Estimates for ideal, clean interfaces

Calculations on B2 SmRh(111) on trigonal PtSe2(0001) with ML-r2SCAN+rVV10 yield a work of separation per unit area of 2.04 J m-2.
With ML-r2SCAN+rVV10, we obtain for hexagonal YSF(0001) on cubic BAs(111)B a work of separation per unit area of 0.43 J m-2.
Calculations on bct In(001) on tetragonal MgF2(100) with ML-r2SCAN+rVV10 (remark: this method failed a lab check: work of separation) yield a work of separation per unit area of 0.23 J m-2.
With ML-r2SCAN+rVV10, we obtain for F-43m ScNiSb(100) on Fm-3m MgO(100) a work of separation per unit area of 0.89 J m-2.
Calculations on cubic TiN(100) on inverse perovskite Ti3InN(110) with ML-r2SCAN+rVV10 yield a work of separation per unit area of 3.55 J m-2.
With ML-r2SCAN+rVV10, we obtain for bcc Cr(100) on cubic CdTe(111)A (remark: this method failed a lab check: work of separation) a work of separation per unit area of 1.41 J m-2.
With ML-r2SCAN+rVV10, we obtain for monoclinic TaSe3(10-1) on orthorhombic V3B4(110) a work of separation per unit area of 0.98 J m-2.
With ML-r2SCAN+rVV10, we obtain for P4/mmm MnPt(110) on Pm-3m LaAlO3(110) (remark: this method failed a lab check: work of separation) a work of separation per unit area of 1.61 J m-2.
Calculations on Pm-3m HfRu(110) on Pm-3m YPt3(110) with ML-r2SCAN+rVV10 yield a work of separation per unit area of 4.85 J m-2.
With ML-r2SCAN+rVV10, we obtain for rhombohedral NaHoS2(0001) on cubic C(111) a work of separation per unit area of 0.49 J m-2.
Calculations on A15 Nb3Te(100) on cubic GaP(100) with ML-r2SCAN+rVV10 (remark: this method failed a lab check: work of separation) yield a work of separation per unit area of 3.04 J m-2.
Calculations on cubic LuRh2(110) on rhombohedral ZnTiO3(10-14) with ML-r2SCAN+rVV10 (remark: this method failed a lab check: work of separation) yield a work of separation per unit area of 2.63 J m-2.